Properties predicted by machine learning (not first-principles results):

When orthorhombic Mg<sub>3</sub>NbAl<sub>2</sub>Co (space group Pmmm) is calculated with ML-r2SCAN meta-GGA, the absorption cross section per particle volume (C<sub>abs</sub>/V) for a small sphere immersed in water, 700 to 1350 nm is 4.47 μm²/μm³.

When YSc3InCu2Rh (space group R-3m) is calculated with ML-r2SCAN meta-GGA, the absorption cross section per particle volume (C<sub>abs</sub>/V) for a small sphere immersed in water, 700 to 1350 nm is 6.66 μm²/μm³.

When tetragonal Ba<sub>2</sub>RhAu<sub>3</sub>Ge<sub>4</sub> (space group P-4m2) is calculated with ML-r2SCAN meta-GGA, the absorption cross section per particle volume (C<sub>abs</sub>/V) for a small sphere immersed in water, 700 to 1350 nm is 6.04 μm²/μm³.

We ran ML-r2SCAN meta-GGA on orthorhombic Ti<sub>6</sub>AuBi (space group Fmmm) and found that its absorption cross section per particle volume (C<sub>abs</sub>/V) for a small sphere immersed in water, 700 to 1350 nm is 4.49 μm²/μm³.

We ran ML-r2SCAN meta-GGA on orthorhombic Ba<sub>3</sub>HfGeSi<sub>7</sub> (space group Pmm2) and found that its absorption cross section per particle volume (C<sub>abs</sub>/V) for a small sphere immersed in water, 700 to 1350 nm is 6.02 μm²/μm³.

We ran ML-r2SCAN meta-GGA on Ta2Nb3In (space group Cmmm) and found that its absorption cross section per particle volume (C<sub>abs</sub>/V) for a small sphere immersed in water, 700 to 1350 nm is 4.01 μm²/μm³.

We ran ML-r2SCAN meta-GGA on cubic FeMg (space group Pm-3m) and found that its absorption cross section per particle volume (C<sub>abs</sub>/V) for a small sphere immersed in water, 700 to 1350 nm is 5.70 μm²/μm³.

When orthorhombic Ca<sub>2</sub>IrNiSn<sub>4</sub> (space group Amm2) is calculated with ML-r2SCAN meta-GGA, the absorption cross section per particle volume (C<sub>abs</sub>/V) for a small sphere immersed in water, 700 to 1350 nm is 7.27 μm²/μm³.

When tetragonal VNaAl<sub>2</sub> (space group P4/mmm) is calculated with ML-r2SCAN meta-GGA, the absorption cross section per particle volume (C<sub>abs</sub>/V) for a small sphere immersed in water, 700 to 1350 nm is 4.63 μm²/μm³.

When cubic LaPd<sub>3</sub>Fe (space group Pm-3m) is calculated with ML-r2SCAN meta-GGA, the absorption cross section per particle volume (C<sub>abs</sub>/V) for a small sphere immersed in water, 700 to 1350 nm is 5.71 μm²/μm³.

When tetragonal TaAg<sub>2</sub>Se<sub>2</sub>S (space group P-4m2) is calculated with ML-r2SCAN+rVV10, the absorption cross section per particle volume (C<sub>abs</sub>/V) for a small sphere immersed in water, 700 to 1350 nm is 3.35 μm²/μm³.

We ran ML-r2SCAN meta-GGA on Y2MgCu (space group Cmcm) and found that its absorption cross section per particle volume (C<sub>abs</sub>/V) for a small sphere immersed in water, 700 to 1350 nm is 6.70 μm²/μm³.

We ran ML-r2SCAN meta-GGA on rhombohedral Ti<sub>4</sub>Co<sub>3</sub>Rh (space group R-3m) and found that its absorption cross section per particle volume (C<sub>abs</sub>/V) for a small sphere immersed in water, 700 to 1350 nm is 5.77 μm²/μm³.

We ran ML-r2SCAN meta-GGA on trigonal Ir<sub>3</sub>PdPt (space group P-3m1) and found that its absorption cross section per particle volume (C<sub>abs</sub>/V) for a small sphere immersed in water, 700 to 1350 nm is 1.55 μm²/μm³.

We ran ML-r2SCAN meta-GGA on triclinic Ba<sub>6</sub>ZnGa (space group P1) and found that its absorption cross section per particle volume (C<sub>abs</sub>/V) for a small sphere immersed in water, 700 to 1350 nm is 7.65 μm²/μm³.

When Sr2PdPt3Ge4 (space group P-31c) is calculated with ML-r2SCAN meta-GGA, the absorption cross section per particle volume (C<sub>abs</sub>/V) for a small sphere immersed in water, 700 to 1350 nm is 4.49 μm²/μm³.

When monoclinic MgIn<sub>2</sub>Hf<sub>3</sub>N<sub>6</sub> (space group C2/m) is calculated with ML-r2SCAN meta-GGA, the absorption cross section per particle volume (C<sub>abs</sub>/V) for a small sphere immersed in water, 700 to 1350 nm is 11.6 μm²/μm³.

We ran ML-r2SCAN meta-GGA on hexagonal Sc<sub>6</sub>AlSb<sub>2</sub> (space group P-62m) and found that its absorption cross section per particle volume (C<sub>abs</sub>/V) for a small sphere immersed in water, 700 to 1350 nm is 5.45 μm²/μm³.

When rhombohedral Hf<sub>3</sub>Sc<sub>8</sub>Zn<sub>10</sub>N<sub>3</sub>O<sub>9</sub> (space group R-3m) is calculated with ML-r2SCAN meta-GGA, the absorption cross section per particle volume (C<sub>abs</sub>/V) for a small sphere immersed in water, 700 to 1350 nm is 6.19 μm²/μm³.

We ran ML-r2SCAN meta-GGA on Ba6Cd5In (space group Cmmm) and found that its absorption cross section per particle volume (C<sub>abs</sub>/V) for a small sphere immersed in water, 700 to 1350 nm is 8.04 μm²/μm³.

We ran ML-r2SCAN meta-GGA on tetragonal La<sub>2</sub>Sc<sub>2</sub>Co<sub>9</sub>Pd<sub>9</sub>Ru<sub>2</sub> (space group P4/nmm) and found that its absorption cross section per particle volume (C<sub>abs</sub>/V) for a small sphere immersed in water, 700 to 1350 nm is 4.37 μm²/μm³.

We ran ML-r2SCAN meta-GGA on orthorhombic Zr<sub>5</sub>Au<sub>6</sub>Bi (space group Immm) and found that its absorption cross section per particle volume (C<sub>abs</sub>/V) for a small sphere immersed in water, 700 to 1350 nm is 5.23 μm²/μm³.

When orthorhombic Ba<sub>2</sub>Pd<sub>2</sub>Ir (space group Immm) is calculated with ML-r2SCAN meta-GGA, the absorption cross section per particle volume (C<sub>abs</sub>/V) for a small sphere immersed in water, 700 to 1350 nm is 5.09 μm²/μm³.

We ran ML-r2SCAN meta-GGA on rhombohedral Y<sub>4</sub>V<sub>3</sub>In<sub>2</sub>Ga<sub>6</sub>W (space group R-3) and found that its absorption cross section per particle volume (C<sub>abs</sub>/V) for a small sphere immersed in water, 700 to 1350 nm is 4.33 μm²/μm³.